ML-r²SCAN with HSE06's shift gives a-Si22.8Y8Al7.2O49.7N12.4 (remark: a learned potential made the glass; this method failed a lab check) an estimated Eg (Tauc) of 5.33 eV.

ML-r²SCAN with HSE06's shift predicts that amorphous arsenic-antimony (94 at.% As and 6 at.% Sb) (remark: a learned potential made the glass; this method failed a lab check) has an estimated Eg (Tauc) of 0.82 eV.

ML-r²SCAN with HSE06's shift gives amorphous phosphorus-tellurium-sulfur (36 at.% P, 57 at.% Te and 7 at.% S) (remark: a learned potential made the glass; this method failed a lab check) an estimated Eg (Tauc) of 0.63 eV.

ML-r²SCAN with HSE06's shift gives amorphous germanium-selenium-sulfur (21 at.% Ge, 48 at.% Se and 31 at.% S) (remark: a learned potential made the glass; this method failed a lab check) an estimated Eg (Tauc) of 1.97 eV.

ML-r²SCAN with HSE06's shift predicts that a-Ta29.7O62.6N7.7 (remark: a learned potential made the glass; this method failed a lab check) has an estimated Eg (Tauc) of 4.00 eV.

ML-r²SCAN with HSE06's shift predicts that amorphous Mo63Sn37 oxynitride with 33% N (remark: a learned potential made the glass; this method failed a lab check) has an estimated Eg (Tauc) of 2.92 eV.

ML-r²SCAN with HSE06's shift predicts that a-Si25.3Te5.5Bi2Ba1.4O65.9 (remark: a learned potential made the glass; this method failed a lab check) has an estimated Eg (Tauc) of 4.49 eV.

ML-r²SCAN with HSE06's shift predicts that a-Hf20.5Te10.6Ta2O67 (remark: a learned potential made the glass; this method failed a lab check) has an estimated Eg (Tauc) of 4.09 eV.